These calculated values have been blurred a little, so none is exact

{"formula": "m-zirconium(IV) oxide", "case": "Y atom occupying a Zr lattice site adjacent to a F atom occupying an O lattice site", "xc": "approximate DFT-HSE06", "pair binding energy for (F_O–Y_Zr)⁺ from F_O⁺ + Y_Zr⁰ (> 0 is attractive) [eV]": 0.45}
{"formula": "monoclinic HfO2", "sg": "P21/c", "case": "Sr on Hf's site next to interstitial Cu", "xc": "approximate DFT-HSE06", "pair binding energy for (Sr_Hf–Cuᵢ)⁻ from Sr_Hf²⁻ + Cuᵢ⁺ (> 0 is attractive) [eV]": 0.85}